* MgGa2CaN4 (Cmc21), (111) surface: ML-r2SCAN ionization potential (IP) 3.85 eV
* Sr$_{3}$SbAs (P2$_{1}$/c, no. 14), (001) face: ML-r2SCAN+rVV10 ionization potential (IP) 3.06 eV
* RbGd$_{2}$CoTe$_{4}$ (Cmcm, no. 63), (130) face: ML-r2SCAN ionization potential (IP) 4.14 eV
* Rb$_{2}$HfO$_{3}$ (Cmcm, no. 63), (110) face: ML-r2SCAN ionization potential (IP) 3.36 eV
* GeRuSiO$_{6}$ (P1, no. 1), (01$\bar{1}$) face: ML-r2SCAN ionization potential (IP) 6.63 eV
* Ca12Ti3Si3Te4O36 (P-1), (100) surface: ML-r2SCAN ionization potential (IP) 6.23 eV
* ZnNd$_{2}$O$_{4}$ (Fd$\bar{3}$m, no. 227), (311) face: ML-r2SCAN+rVV10 (remark: 4f levels left out) ionization potential (IP) 4.43 eV
* Ca$_{7}$W$_{4}$O$_{19}$ (C2/m, no. 12), (100) face: ML-r2SCAN+rVV10 ionization potential (IP) 6.51 eV
* ZnBOP (Pca2$_{1}$, no. 29), (010) face: ML-r2SCAN+rVV10 ionization potential (IP) 4.96 eV
* SrSn$_{3}$Cl$_{8}$ (Pm$\bar{3}$m, no. 221), (211) face: ML-r2SCAN+rVV10 ionization potential (IP) 6.72 eV
* Lu2O2(SiO3) (C2/c), (11-2) surface: ML-r2SCAN ionization potential (IP) 6.71 eV
* Ti$_{9}$GeO$_{20}$ (C2/m, no. 12), (100) face: ML-r2SCAN ionization potential (IP) 7.72 eV
* Ag$_{2}$ZrTeO$_{6}$ (Fm$\bar{3}$m, no. 225), (100) face: ML-r2SCAN ionization potential (IP) 5.55 eV
* RhSbS (P2$_{1}$3, no. 198), (100) face: ML-r2SCAN ionization potential (IP) 5.05 eV
* CaZr(SO$_{4}$)$_{3}$ (R3c, no. 161), (02$\bar{2}$1) face: ML-r2SCAN ionization potential (IP) 7.46 eV
* strontium metavanadate (Pbcn, no. 60), (010) face: ML-r2SCAN+rVV10 ionization potential (IP) 7.55 eV
* CdInSbS (Pca21), (010) surface: ML-r2SCAN+rVV10 ionization potential (IP) 5.01 eV
* In$_{7}$FeTeS$_{7}$ (R3m, no. 160), (01$\bar{1}$5) face: ML-r2SCAN+rVV10 ionization potential (IP) 5.33 eV
* ScHf$_{2}$ZrN$_{5}$ (Cmc2$_{1}$, no. 36), (100) face: ML-r2SCAN ionization potential (IP) 4.37 eV
* MgPdBr$_{6}$ (P$\bar{3}$1c, no. 163), (2$\bar{1}$$\bar{1}$6) face: ML-r2SCAN ionization potential (IP) 7.23 eV
* Rb$_{2}$LiZn$_{2}$F$_{7}$ (I4/mmm, no. 139), (001) face: ML-r2SCAN ionization potential (IP) 5.33 eV
* GaAu$_{4}$N$_{5}$ (Cmc2$_{1}$, no. 36), (100) face: ML-r2SCAN ionization potential (IP) 5.49 eV
* Na3Al2Ga4Cu3Te12 (Cm), (001) surface: ML-r2SCAN+rVV10 ionization potential (IP) 4.43 eV
* Ba$_{8}$Ti$_{7}$O$_{22}$ (C2/m, no. 12), (20$\bar{1}$) face: ML-r2SCAN+U+rVV10 ionization potential (IP) 4.52 eV